Surrogate-model predictions

crystal & case & functional & binding energy (positive if they attract) (between neutral defects) [eV] \\
\hline
baddeleyite-type HfO2 & Ta on the Hf sublattice and Se substituting for O on neighbouring sites & surrogate HSE06 & 0.4 \\